a-Ge11As18Sb14Se7S50 (at.%) by an ML model of a learned potential → density 3.48 g/cm³
(111)-oriented tetragonal Fe2PdCu surface in P4mm by ML-r²SCAN → work function 4.59 eV
Al host with Se solute at T = 900 K by ML-r²SCAN → free energy of segregation to grain boundaries -0.87 eV
4H-SiC channel with an a-P0.7Al0.3O2.2 dielectric by ML-r²SCAN with hybrid band edges (remark: a learned potential made the glass; this method failed a lab check) → electron barrier 3.79 eV
interface of In0.5Ga0.5As0.3125P0.6875 with InGaAs (In fraction 0.8125), coherently strained to (001)-oriented InAs by ML-HSE06 + SOC (remark: this method failed a lab check) → electron barrier from the first layer into the second -0.39 eV
cubic GdB6 (gadolinium hexaboride) in Pm-3m by ML-r²SCAN → bulk modulus 177 GPa
Tb4N2Te3 in Pnna by ML-r²SCAN+rVV10 → formation energy -1.86 eV/atom
Hf2Co3Ga in P2/m by ML-GGA-PBEsol → bulk modulus 181 GPa
V8N(100) deposited on MoSe2(0001) by ML-r²SCAN+rVV10 (remark: this method failed a lab check) → work of separation 1.77 J/m²
amorphous Si29Te64Se7 by ML-r²SCAN+D3 (remark: a learned potential made the glass) → formation energy -0.01 eV/atom
Ga2AsSb(001) contacted by Zr3Ir by ML-r²SCAN → interface energy -0.41 J/m²
MgCdCl4 in C2/m, (20-1) surface by ML-r²SCAN → ionization energy 8.09 eV
crystalline TaTi/a-HfO2, with 7 O/nm² at the interface by ML-r²SCAN (remark: a learned potential made the glass; this method failed a lab check) → effective work function 3.76 eV
monoclinic Pt8Ga2AlGe5 in Pm by ML-r²SCAN → plasma frequency 4.03 eV
CuGa2Te4 in I-4 by ML-r²SCAN → bulk modulus 35.0 GPa
triclinic Hf16In8B4SbN3 in P-1 by ML-GGA-PBEsol → shear modulus 75 GPa